Output of a DFT surrogate for materials that may not exist (not first-principles results)

LaNi₂Ge₂ (I4/mmm), (103) face by ML-r²SCAN => surface energy per unit area 1.05 J/m2
HoCo₂Ga₄ (I4/mmm), (100) face by ML-r²SCAN => surface energy per unit area 1.41 J/m2
MnV₂Se₂S₂ (C2/m), (101) face by ML-r²SCAN => surface energy per unit area 0.47 J/m2
LiHf3N4 (P-3m1), (10-16) surface by ML-r²SCAN => surface energy per unit area 1.48 J/m2
HfNiGe₂ (Cmcm), (001) face by ML-r²SCAN => surface energy per unit area 1.10 J/m2
Mo₂B (I4/mcm), (103) face by ML-r²SCAN => surface energy per unit area 3.29 J/m2
LaPd₂Zn (Pnma), (210) face by ML-r²SCAN => surface energy per unit area 1.07 J/m2
Nb2GaSi3 (P4/mmm), (111) surface by ML-GGA-PBEsol => surface energy per unit area 1.53 J/m2